Values estimated by a neural network for real and hypothetical materials (not simulated directly).

Calculations on a Cd (0001) coating on NaF (001) (rock salt structure) with ML-r2SCAN+rVV10 yield a spacing of 3.10 Å.
Calculations on a Ba (110) coating on Si2N2O (010) (sinoite structure) with ML-r2SCAN+rVV10 yield a spacing of 1.79 Å.
With ML-r2SCAN+rVV10, we obtain for a W (110) coating on Ta3N5 (011) (pseudobrookite structure) a spacing of 1.09 Å.
With ML-r2SCAN+rVV10, we obtain for Bi(0001) on B-ended HfB2(0001) (aluminium diboride structure) a spacing of 2.27 Å.
Calculations on a Rh (001) coating on TiSi2 (111) (C49 structure) with ML-r2SCAN+rVV10 yield a spacing of 1.30 Å.
Calculations on a Ni (001) coating on TaB (101) (CrB structure) with ML-r2SCAN+rVV10 yield a spacing of 1.50 Å.
Calculations on a V (110) coating on ZrSiO4 (100) (zircon structure) with ML-r2SCAN+rVV10 yield a spacing of 1.65 Å.
With ML-r2SCAN+rVV10, we obtain for a Ba (110) coating on Mo-terminated Mo3Si (001) (A15 structure) a spacing of 2.28 Å.